Estimated by a model fitted to DFT

| crystal | symmetry | case | functional | remark | result |
|---|---|---|---|---|---|
| monoclinic HfO2 | - | Cd on Hf's site next to Zr on Hf's site | ML-HSE06 | - | binding energy (positive if they attract) (Cd_Hf(-2) + Zr_Hf(0) → Cd_Hf–Zr_Hf(-2)) 0.07 eV |
| HfZrO4 | Pc | nearest-neighbor pair of a vacancy on the oxygen site and sulfur in place of one oxygen atom, an ordered alloy | ML-predicted HSE06 | shallow levels aren't counted | ε(+8/+6) above the valence band maximum 0.8 eV |
| 4H-SiC | P63mc | Bi on the Si sublattice as a nearest neighbour of an interstitial N atom | surrogate HSE06 | shallow levels aren't counted | ε(+2/+1) above the valence band maximum 0.47 eV |
| AlN | P63mc | As on interstitial sites, q = +3, wurtzite | estimated r2SCAN | - | activation energy for migration 1.6 eV |
| wurtzite GaN | P63mc | Be on Ga's site next to interstitial K | surrogate HSE06 | - | pair binding energy at total charge 0 0.9 eV |
| α-quartz SiO2 | P3221 | complex of Cd substituting for Si and an O_i interstitial | surrogate HSE06 | - | Fermi-level-dependent binding energy at the conduction band's bottom -2.13 eV |
| ZrO2 | P42/nmc | interstitially diffusing Cr, q = +2, tetragonal | ML-predicted HSE06 | - | kinetic barrier to long-range diffusion 2.27 eV |